# Output of a DFT surrogate (not first-principles results)

formula	space group	system	functional	remark	result
Ca3Au on α-Ga2O3(0001)	-	-	ML-r²SCAN with HSE06 band edges	this method failed a lab check	n-SBH -0.03 eV
Nb₂Mn₃Pd	Ama2, orthorhombic	-	ML-PBEsol	-	K0 237 GPa
(100)-oriented Pr₃InN surface	Pm3̄m, cubic	-	ML-r2SCAN	-	γ_surf 0.95 J m⁻²
CaCuSF	P4/nmm, tetragonal	copper monovacancy	ML-r²SCAN with HSE06 band edges	further charges may be stable	acceptor ionization energy (-/0) 0.10 eV